Estimated by a model fitted to DFT

PrMg2(111) deposited on V2GaC(0001) was studied in estimated r2SCAN+rVV10, where its ideal work of separation equals 2.87 J m-2.

PdAs2(110) deposited on InGaAs2(112) [zincblende (110)] was studied in estimated r2SCAN+rVV10 (remark: this method failed a lab check: work of separation), where its ideal work of separation equals 1.29 J m-2.

RbBr(110) deposited on tetragonal HfO2(101) was studied in estimated r2SCAN+rVV10, where its ideal work of separation equals 0.45 J m-2.

ZrSi2(010) deposited on ZrSi(001) was studied in estimated r2SCAN+rVV10, where its ideal work of separation equals 3 J m-2.

Within estimated r2SCAN+rVV10, P63mc BeO(10-10) on I-42d ZnSnP2(101) is found to have an ideal work of separation of 0.41 J m-2.

BaS(100) deposited on SrIn2O4(001) was studied in estimated r2SCAN+rVV10, where its ideal work of separation equals 0.88 J m-2.

Within estimated r2SCAN+rVV10, Ir2Si(010) deposited on ScB12(100) is found to have an ideal work of separation of 3.89 J m-2.

Within estimated r2SCAN+rVV10, BaAl2O4(0001) deposited on PbSb2O6(11-20) is found to have an ideal work of separation of 1.95 J m-2.

ScSb(100) deposited on Y2C3(100) was studied in estimated r2SCAN+rVV10, where its ideal work of separation equals 1.61 J m-2.

Within estimated r2SCAN+rVV10, YPtSb(110) deposited on AlInAs2(100) [zincblende (110)] is found to have an ideal work of separation of 1.26 J m-2.

Within estimated r2SCAN+rVV10, Na(110) deposited on W5Si3(110) is found to have an ideal work of separation of 1.51 J m-2.

TaIrTe4(001) deposited on TaP(101) was studied in estimated r2SCAN+rVV10, where its ideal work of separation equals 0.8 J m-2.